ScTa2BO8 (Cmc21) by ML-r2SCAN -> electronic permittivity by r2SCAN 4.73
Au (110)/single-layer SnO junction by ML-r2SCAN+rVV10 with HSE06 band edges (remark: this method failed a lab check) -> electron barrier 1.60 eV
VRh/AlGaAs2 (001) interface by ML-r2SCAN -> interface energy 0.50 J/m²
film of Fm-3m SnF3 (100) on Pa-3 PtAs2 (100) by ML-r2SCAN+rVV10 (remark: this method failed a lab check) -> work of separation 0.33 J/m²
a-Si0.446C0.554:H (44 at.% H, mass density 1.984 g cm⁻³) by ML-r2SCAN+rVV10 (remark: a learned potential made the glass) -> formation energy -0.03 eV/atom
amorphous silicon-arsenic-selenium-sulfur (15 at.% Si, 20 at.% As, 37 at.% Se and 28 at.% S) by ML-r2SCAN+D3 (remark: a learned potential made the glass) -> formation energy -0.25 eV/atom
rhombohedral bismuth tin sulfide Bi6SnS12(10-11) surface (R-3) by ML-r2SCAN -> work function 5.41 eV
monoclinic ZnWO3F2 (C2/m) by ML-r2SCANh -> static dielectric constant 12.6
InxAl1−xAs (x = 0.8125)–In0.125Ga0.875As0.125Sb0.875 heterointerface on GaSb(001) by ML-HSE06 + SOC (remark: this method failed a lab check) -> hole barrier from the first layer into the second -0.59 eV
tetragonal Ca2AgBi intermetallic (P4/mmm) by ML-r2SCAN+rVV10 -> predicted band gap 0.00 eV
C2/c LaNbO4 (110) covered by I4/mmm VNi3 (112) by ML-r2SCAN+rVV10 with HSE06 band edges (remark: this method failed a lab check) -> electron barrier 1.59 eV
amorphous B61Ti39 oxide by ML-r2SCAN+rVV10 (remark: a learned potential made the glass) -> Young's modulus 62 GPa
a-Si27.6Sr4.4La4.4O58.5N5.1 by an ML model of a learned potential -> density 3.12 g/cm³
Mg (10-10)/single-layer Bi2Se3 junction by ML-r2SCAN+rVV10 -> unrelaxed work of separation 1.86 J/m²
Zr2Cu6Sn3S10 (Cc) by ML-HSE06 -> electronic permittivity 8.8
rhombohedral AgAsP (R3m) by ML-r2SCAN -> mean electron effective mass 0.236 m_e
Pbam Ca2SnO4 (111) covered by P21/c MoO2 (010) by ML-r2SCAN+rVV10 with HSE06 band edges (remark: this method failed a lab check) -> electron barrier 1.75 eV
Ba2Co2B16Te7Se15 (Pbcm), interstitial Ba by ML-DD-RSH-CAM (remark: further charges may be stable) -> transition level above valence band (0/-1) 1.75 eV
SrGa2As2 (P2/m), S on As's site, in the growth that favours it most by ML-r2SCAN with HSE06 band edges (remark: further charges may be stable) -> formation energy with Fermi level in mid gap 1.74 eV
monoclinic sodium aluminum sulfide Na3AlS3(10-4) surface (P21/c), from the bulk band edges by ML-r2SCAN -> ionization energy 4.99 eV
monoclinic radium manganese oxide Ra4MnO5 (C2) by ML-HSE06 -> predicted band gap 2.33 eV
Sc5Si3/c-BN (110) interface by ML-r2SCAN with HSE06 band edges (remark: this method failed a lab check) -> electron barrier 2.92 eV
tetragonal Sc8PtAg5 intermetallic (I-4) by ML-r2SCAN -> bulk modulus 80 GPa
Rh5ON4 (Immm), N and O on each other's sites, charge: 0 by ML-r2SCAN -> energy to exchange two nearby atoms 0.06 eV
Cs2(CrO2)2(SO4)3 (P-421m) by ML-r2SCAN -> hole mass 33 m_e
Mg solute in Cu at 600 K by ML-r2SCAN -> free energy of segregation to grain boundaries -0.46 eV
rhombohedral TiOs3C2N2 (R-3m) by ML-PBEsol -> shear modulus 202 GPa
orthorhombic Lu2Tl4Si2O9 (Cmc21) by ML-r2SCAN -> static dielectric constant 20.4
rhombohedral Ti4C3P(01-18) surface (R-3m) by ML-RPBE -> adsorption energy of CO by RPBE -0.91 eV
triclinic MnTiGeO5 (P-1) by ML-HSE06 -> predicted band gap 3.21 eV
Hf5Si3 on Si(001), with segregated Pt by ML-r2SCAN -> interface energy 0.54 J/m²
Rh (Fm-3m), dilute Sn solute by ML-r2SCAN -> heat of solution from its element -0.70 eV